Q: What does ML-r²SCAN give for the (001) Ir2 Mg3 O7 surface in P2/c?
A: The ΔE_CH3* (r2SCAN) is 0.4 eV.

Task: estimate the ML-HSE result for Al2O3–SiO2–La2O3–SrO glass (42.3 mol% Al2O3, 35.4 mol% SiO2, 11.5 mol% La2O3, 10.8 mol% SrO) (remark: a learned potential made the glass).
Answer: predicted band gap including tail states 5.5 eV